Machine-learning estimates, not calculations

With ML-predicted r²SCAN+rVV10, we obtain for AlSb(100) [F-43m] with a CsBr(100) [Pm-3m] overlayer a work of separation (WoS) of 0.9 J m⁻².
Calculations on InGaSb2(001) [P-4m2] [zincblende (100)] with a ZnTe(100) [F-43m] overlayer with ML-predicted r²SCAN+rVV10 yield a work of separation (WoS) of 0.82 J m⁻².
Calculations on MgCu2(111) [Fd-3m] with a VB(111) [Cmcm] overlayer with ML-predicted r²SCAN+rVV10 yield a work of separation (WoS) of 3.67 J m⁻².
With ML-predicted r²SCAN+rVV10, we obtain for Mg4Ta2O9(0001) [P-3c1] with a ScS(100) [Fm-3m] overlayer (remark: this method failed a lab check: work of separation) a work of separation (WoS) of 0.55 J m⁻².
Calculations on P213 PtAl(111) on P6/mmm YGa2(0001) with ML-predicted r²SCAN+rVV10 yield a work of separation (WoS) of 4.07 J m⁻².
Calculations on W(110) [Im-3m] with a Nb(110) [Im-3m] overlayer with ML-predicted r²SCAN+rVV10 yield a work of separation (WoS) of 5.53 J m⁻².
Calculations on KLuS2(10-14) [R-3m] with a CoPt(100) [P4/mmm] overlayer with ML-predicted r²SCAN+rVV10 (remark: this method failed a lab check: work of separation) yield a work of separation (WoS) of 1.33 J m⁻².
Calculations on SrCN2(11-20) [R-3m] with a KTaO3(110) [Pm-3m] overlayer with ML-predicted r²SCAN+rVV10 yield a work of separation (WoS) of 0.77 J m⁻².
With ML-predicted r²SCAN+rVV10, we obtain for BeSe(110) [F-43m] with a CuTe(001) [Pmmn] overlayer (remark: this method failed a lab check: work of separation) a work of separation (WoS) of 0.21 J m⁻².
Calculations on Pd2Ge(10-10) [P-62m] with an YAg(110) [Pm-3m] overlayer with ML-predicted r²SCAN+rVV10 yield a work of separation (WoS) of 3.08 J m⁻².
Calculations on Y3Ge4(001) [Cmcm] with a Nb3Au(110) [Pm-3n] overlayer with ML-predicted r²SCAN+rVV10 yield a work of separation (WoS) of 3.07 J m⁻².
With ML-predicted r²SCAN+rVV10, we obtain for AgScSe2(10-12) [P-3m1] with a Ca2Ge(001) [Pnma] overlayer a work of separation (WoS) of 1.2 J m⁻².
With ML-predicted r²SCAN+rVV10, we obtain for SnF3(110) [Fm-3m] with a CuGaTe2(110) [I-42d] overlayer a work of separation (WoS) of 0.41 J m⁻².
With ML-predicted r²SCAN+rVV10, we obtain for HfSi2(010) [Cmcm] with a Cu6Sn5(001) [C2/c] overlayer a work of separation (WoS) of 2.6 J m⁻².
Calculations on SnF3(110) [Fm-3m] with a TiRu(110) [Pm-3m] overlayer with ML-predicted r²SCAN+rVV10 (remark: this method failed a lab check: work of separation) yield a work of separation (WoS) of 2.55 J m⁻².
With ML-predicted r²SCAN+rVV10, we obtain for ZnAl2O4(110) [Fd-3m] with a ZnSnP2(110) [I-42d] overlayer a work of separation (WoS) of 1.13 J m⁻².
Calculations on SnTe(110) [Fm-3m] with a ZrN(100) [Fm-3m] overlayer with ML-predicted r²SCAN+rVV10 (remark: this method failed a lab check: work of separation) yield a work of separation (WoS) of 1.15 J m⁻².
Calculations on Zn(0001) on top of Ta-ended TaB2(0001) with ML-predicted r²SCAN+rVV10 (remark: this method has passed no lab check, and failed one on pairs that react) yield an interfacial cleavage energy of 3.36 J m⁻².
Calculations on Cmcm ZrSi2(021) on Fm-3m MgS(100) with ML-predicted r²SCAN+rVV10 (remark: this method failed a lab check: work of separation) yield a work of separation (WoS) of 0.4 J m⁻².
Calculations on CaNb2O4(010) [Pbcm] with a Ru4Si3(001) [Pnma] overlayer with ML-predicted r²SCAN+rVV10 (remark: this method failed a lab check: work of separation) yield a work of separation (WoS) of 1.38 J m⁻².
Calculations on KErTe2(10-11) [R-3m] with a C(0001) [P63/mmc] overlayer with ML-predicted r²SCAN+rVV10 (remark: this method failed a lab check: work of separation) yield a work of separation (WoS) of 0.23 J m⁻².
Calculations on TiSi(001) [Pnma] with a Fe(110) [Im-3m] overlayer with ML-predicted r²SCAN+rVV10 yield a work of separation (WoS) of 3.66 J m⁻².
Calculations on Na2HgO2(001) [I4/mmm] with an Al(111) [Fm-3m] overlayer with ML-predicted r²SCAN+rVV10 (remark: this method failed a lab check: work of separation) yield a work of separation (WoS) of 1.06 J m⁻².
With ML-predicted r²SCAN+rVV10, we obtain for GeO2(01-11) [P3121] with a Ni2Si(100) [Pnma] overlayer (remark: this method failed a lab check: work of separation) a work of separation (WoS) of 2.38 J m⁻².